Machine-learning estimates for known or invented materials (not calculations)

ML-HSE06+SOC run on junction between Si1−xGex (x = 0.40625) and Zn0.875Mg0.125S0.6875Te0.3125, coherently strained to (110)-oriented Si0.5Ge0.5 (remark: this method failed a lab check) finished: conduction band offset ΔEc (positive if lower in Si0.59375Ge0.40625) = 0.21 eV
ML-r2SCAN+rVV10 run on BaAg2SiO4(010) surface (I222) finished: ionisation energy = 5.24 eV
ML-r2SCAN+rVV10 run on melt-quenched amorphous Ta0.58Si0.28Sr0.14O2.15 (remark: a learned potential made the glass) finished: energy of formation = -3.08 eV/atom
ML-r2SCAN run on BeGeAsP (I212121), temperature: 300 finished: isotropic average of the lattice thermal conductivity tensor at 300 K without isotopic disorder (phonon Boltzmann equation, r2SCAN meta-GGA) = 53 W/m·K
ML-r2SCAN with HSE06 band edges run on TaSi2 on α-Ga2O3(0001) (remark: this method failed a lab check) finished: n-type Schottky barrier = 0.58 eV
ML-r2SCAN run on Ho3Cu2Si10Ir6 (I4/mmm) (remark: 4f levels left out) finished: estimated energy band gap = 0.00 eV
ML-r2SCAN+rVV10 with HSE06 band edges run on VH2(111) (Fm-3m) on an InS(100) (Pnnm) substrate, lattice match 2 (remark: this method failed a lab check) finished: n-type Schottky barrier = -0.02 eV
ML-r2SCAN run on In4RuSi5O18 (R3m) finished: incompressibility = 145 GPa
ML-r2SCAN with HSE06 band edges run on Zn2GaO2N (Cmc21), Si substituting for Ga (SiGa) (remark: further charges may be stable) finished: transition level ε(+/0) measured from the VBM = 2.60 eV
ML-r2SCAN with HSE06 band edges run on zirconium oxysulfide (P213), P substituting for S (PS), in the growth limit that most favours this defect (remark: further charges may be stable) finished: formation energy for EF in the middle of the band gap = 1.52 eV
ML-r2SCAN run on ordered Ta2Ge0.5Sn0.5 (P4/mcc) finished: incompressibility = 196 GPa
ML-r2SCAN+rVV10 run on InAs2Te4 (R-3m) finished: estimated energy band gap = 0.00 eV
ML-r2SCAN+rVV10 with HSE06 band edges run on Ag(001) on a CaTiO3(001) substrate finished: n-type Schottky barrier = 0.31 eV
ML-HSE06 run on HgIn2Te4 (I-4) finished: high-frequency dielectric constant = 9.1
ML-r2SCAN with HSE06 band edges run on YB12 on O-terminated diamond(110) (remark: this method failed a lab check) finished: n-type Schottky barrier = 2.86 eV
ML-r2SCAN run on hafnium (P63/mmc), dilute Rh impurity finished: solution energy relative to the elemental solute = -0.20 eV